Values estimated by a neural network for possibly hypothetical materials (not simulated directly).

With ML-r²SCAN and r²SCAN+rVV10, we obtain for S₂O₃F₂ (space group P1̄) a highest LO frequency of the IR-active modes of 1247 1/cm. Calculations on the (112̄0) face of BiAlF₆ (bismuth aluminum fluoride) (space group R3̄) (from the bulk band edges) with ML-HSE06 yield an electron affinity (EA) of 2.82 eV. With ML-r²SCAN+SOC, we obtain for Co₂O(PO₄) (space group C2/c) a conduction-band spin-splitting coefficient α of 0.0000 eV Å. Calculations on BAu₂Zn₆ (space group P4₂/mnm) with ML-r2SCAN yield a mean atomic volume of 14.4 A^3/atom. With ML-r²SCAN+rVV10 shifted to the HSE06 gap, we obtain for ThCdAg₂TeAsS₅ (space group P1̄) a photon energy at which the direct absorption coefficient reaches 10 μm⁻¹ of 2.51 eV. Calculations on Ba₄Au₃Si (barium gold silicide) (space group Pmm2) with ML-r2SCAN yield a resistivity–mean free path product along the worst axis of 78 ×10⁻¹⁶ Ω m². With ML-r²SCAN+U and HSE06, we obtain for Ba₄YLu₃I₄O₂₄ (space group P2₁) a maximum harvesting FOM (e31,f)²/(ε_0ε_r) of 1.21 GPa. With ML-r²SCAN+rVV10, we obtain for LiCaScCl₆ (lithium calcium scandium chloride) (space group P3̄1c) a hole effective mass mh* in the (001) plane of 6.4 m₀. With ML-r2SCAN, we obtain for the (103) face of Cu₂GaAlS₄ (copper gallium aluminum sulfide) (space group I4̄2m) (from the bulk band edges) an electron affinity (EA) of 3.95 eV. Calculations on Ba₃SrTi₂S₆O₂ (space group P1̄) with ML-r2SCAN yield a density of states effective mass of holes of 2.75 m₀. With ML-r²SCAN shifted to the HSE06 gap, we obtain for MgThAs₂ (magnesium thorium arsenide) (space group Pnma) a photon energy at which the direct absorption coefficient reaches 1 μm⁻¹ of 1.10 eV. With ML-r2SCAN, we obtain for Ni3Ga (space group P4mm) an imaginary part of the dielectric constant due to interband transitions at 0.75 eV of 67. With ML-r2SCAN, we obtain for elpasolite Rb₂NaGdF₆ a refr. index of 1.440. With ML-r2SCAN, we obtain for ScPdGa2 (space group Cmcm) a speed of longitudinal sound waves of 5.17 km/s. Calculations on Ca₂Be₃GaSi₄ (calcium beryllium gallium silicide) (space group P4̄m2) with ML-r2SCAN yield an elastic stiffness C11 of 136 GPa. With ML-HSE06, we obtain for Fr2Ni3Se4 (space group Fmmm) a birefringence Δn of 0.459. Calculations on the AlAsO₄(011̄2) (P3₁21)/Cu₂CdGeTe₄(110) (I4̄2m) interface with ML-r²SCAN+rVV10 with HSE06 band edges yield a conduction band offset ΔEc (positive if lower in Cu₂CdGeTe₄) of 1.68 eV. With ML-r2SCAN, we obtain for the (001) surface of YZn2Ga3Ag9 (space group P4/mmm) a scalar surface stress ½ Tr f (positive if tensile) of 0.71 N/m. Calculations on Ca2InCuSb4 (space group R3m) with ML-r²SCAN+rVV10 yield a minimum unscreened plasma energy over polarizations of 0.90 eV. With ML-HSE06, we obtain for the (001) face of LaWO₄Cl (space group C2/m) (from the bulk band edges) an electron affinity (EA) of 4.22 eV. With ML-r²SCAN+U, we obtain for Rb₂NiO₂ (rubidium nickel oxide) (space group Cmc2₁) a highest longitudinal-optic mode frequency at the Brillouin zone centre of 724 1/cm. With ML-r2SCAN, we obtain for the (101̄) face of RbNaZrO₃ (rubidium sodium zirconium oxide) (space group C2/c) (from the bulk band edges) an electron affinity (EA) of 0.47 eV. Calculations on ordered Sb₀.₇₅As₁.₂₅Rh (space group I4/mmm) with ML-r2SCAN yield a lowest plasma frequency ωp of 2.13 eV. Calculations on K₄InIrPbCl₁₂ (space group P2₁/c) with ML-r²SCAN+rVV10 yield a spacing of the two lowest conduction bands in the spin channel of the CBM of 0.07 eV.